None of the values below was calculated or measured; each is a machine-learned estimate of what the named method would yield. Some random noise has been added.

According to ML-estimated HSE06, the interstitial trapping energy (energy before capture minus energy after, neutral charge states throughout) for silicon containing interstitial C attached to the Bi3V cluster equals 1.71 eV.
For the pairwise binding energy for Ru on the Si sublattice directly beside substitutional Se on the Si site in Si (remark: all defects neutral), the ML-estimated HSE06 value is 1.9 eV.
The defect-pair binding energy (all species neutral, positive for attraction) for Ge with a substitutional Bi atom sitting right next to Co on a host lattice site, according to ML-estimated HSE06, is 1.37 eV.
With the ML-estimated HSE06 functional, the defect-defect binding energy for one Y atom in place of a host Ge atom adjacent to a vacant Si site in SiGe (F-43m) (remark: all defects neutral) works out to about 3.6 eV.
